To the reader: each result here is what a machine-learned model estimates the named functional would give, not a calculation or measurement. Some random noise has been added.

As for Ti on Ca's site next to interstitial S in CaF2 (Fm-3m), the binding energy (positive if they attract) (between neutral defects) with ML-estimated HSE06 comes out at about 6.6 eV.
With exchange and correlation described by ML-estimated HSE06, the association energy (positive if bound) for neutral defects for a P-for-N substitution adjacent to a Bi-for-N substitution in β-silicon nitride is 1.81 eV.
The entry for the selenium–selenium complex (Se_O–Se_O) in θ-Al₂O₃ records the ML-estimated HSE06 binding energy E_b (energy cost of separating the pair) for neutral pair from neutral constituents as -1.99 eV.
For interstitial Au next to interstitial N in wurtzite AlN (P63mc), the binding energy (positive if they attract) (between neutral defects) expected from ML-estimated HSE06 is about 0.8 eV.
We consider Bi_N-Al_i in beta-N4Si3, for which the ML-estimated HSE06 binding energy (positive if they attract) (between neutral defects) is -0.09 eV.
ML-estimated HSE06 | the Y<sub>Cu</sub>–C<sub>O</sub> center in Cu<sub>2</sub>O (Pn-3m) | binding energy E<sub>b</sub> for neutral defects (energy released on pairing) | 1.2 eV
[ML-estimated HSE06] The binding energy Eb (isolated defects minus complex) for neutral pair from neutral constituents for the complex formed by a palladium-on-tin substitution and tungsten at an interstitial site in α-SnO is 1.3 eV.
Here the binding energy of the complex (positive means attraction) for neutral pair from neutral constituents for As on Zn's site next to P on Se's site in zinc-blende ZnSe (F-43m) is given by ML-estimated HSE06 as about 2.8 eV.
ML-estimated HSE06 | the Bi–Si complex (Bi_P–Si_P) in zinc-blende gallium phosphide (F-43m, No. 216) | association energy (neutral defects, positive means attraction) | 0.20 eV
Using ML-estimated HSE06, we find that the E_bind for neutral defects (energy cost of separating the pair) for a complex of In-site La and P-site H (LaIn–HP) in InP is 1.0 eV.
The association energy (positive = bound) for neutral pair from neutral constituents that ML-estimated HSE06 assigns to a vacancy of N next to Bi on Al's site in wurtzite AlN (P63mc) is 2.97 eV.
For an Ag_i-Bi_Mg pair in MgO, the binding energy of the complex for neutral defects (> 0 is attractive) expected from ML-estimated HSE06 is 1.14 eV.
For the binding energy (positive if they attract) (between neutral defects) for Br on O's site next to Sb on O's site in ZrSiO4 (I41/amd), the ML-estimated HSE06 value is 3.5 eV.
